Approximate values: calculated results with some random noise added.

Approximate DFT-r2SCAN work of separation with slabs frozen at the interface geometry for amorphous HfO2 with a crystalline MoTc metal gate (remark: a learned potential made the glass): 2.16 J m⁻².
Going by approximate DFT-r2SCAN, the work of separation with slabs frozen at the interface geometry for Ga3Hf on amorphous SiO2 (remark: a learned potential made the glass) should be 0.44 J m⁻².
With exchange and correlation described by approximate DFT-r2SCAN, the work of separation with slabs frozen at the interface geometry for amorphous SiO2 with a Ni3Zn metal gate (remark: a learned potential made the glass) is about 0.09 J m⁻².
Turning to the TiN(110)/single-layer ZrS3 contact (remark: the sheet didn't stay whole), the approximate r²SCAN+rVV10 unrelaxed interfacial cleavage energy amounts to about 3.0 J m⁻².
Entry for the RuAl(110)/single-layer SnSe2 contact (remark: the sheet didn't stay whole): approximate r²SCAN+rVV10 unrelaxed interfacial cleavage energy = about 4.00 J m⁻².
As for amorphous SiO2 with a Pb3Ti metal gate (remark: a learned potential made the glass), the work of separation with slabs frozen at the interface geometry with approximate DFT-r2SCAN comes out at 0.02 J m⁻².
For the work of separation with slabs frozen at the interface geometry for crystalline TaZrN2 on amorphous ZrO2 (remark: a learned potential made the glass), the approximate DFT-r2SCAN value is about 0.62 J m⁻².
This section concerns amorphous Al2O3 with a crystalline W3ZrC4 metal gate, with 7 O/nm² at the interface (remark: a learned potential made the glass), whose work of separation with slabs frozen at the interface geometry in approximate DFT-r2SCAN is 2.4 J m⁻².
Q: What is the approximate r²SCAN+rVV10 unrelaxed interfacial cleavage energy for the Sb(0001)/single-layer MoSi2N4 contact? A: about 0.17 J m⁻².
As for amorphous HfO2 with a crystalline Pd3Mo metal gate (remark: a learned potential made the glass), the work of separation with slabs frozen at the interface geometry with approximate DFT-r2SCAN comes out at about 1.73 J m⁻².
For amorphous Al2O3 with a crystalline Nb3Sc metal gate, with 4.5 O/nm² at the interface (remark: a learned potential made the glass), we find the approximate DFT-r2SCAN work of separation with slabs frozen at the interface geometry to be about 2.18 J m⁻².
Approximate r²SCAN+rVV10 | the Cu(110)/single-layer ZrS3 contact (remark: the sheet didn't stay whole) | unrelaxed interfacial cleavage energy | about 2.19 J m⁻²
System: the Pb(100)/single-layer SnS contact; functional: approximate r²SCAN+rVV10; unrelaxed interfacial cleavage energy: 0.2 J m⁻².
At the approximate r²SCAN+rVV10 level, the unrelaxed interfacial cleavage energy for the ZrSiSe/single-layer MoSSe (S side down) contact is about 0.11 J m⁻².
Our approximate DFT-r2SCAN estimate of the work of separation with slabs frozen at the interface geometry for amorphous ZrO2 with an IrNb metal gate (remark: a learned potential made the glass) is 3.20 J m⁻².
With approximate DFT-r2SCAN, the work of separation with slabs frozen at the interface geometry for amorphous ZrO2 with a crystalline W3Mg metal gate (remark: a learned potential made the glass) is about 3.28 J m⁻².
Checked the approximate DFT-r2SCAN work of separation with slabs frozen at the interface geometry for amorphous Al2O3 with a crystalline Mo3NbN4 metal gate, with 2 O/nm² at the interface (remark: a learned potential made the glass) and got about 3.22 J m⁻².
As for the Pt(110)/single-layer TiS3 contact (remark: the sheet didn't stay whole), the unrelaxed interfacial cleavage energy with approximate r²SCAN+rVV10 comes out at about 2.04 J m⁻².
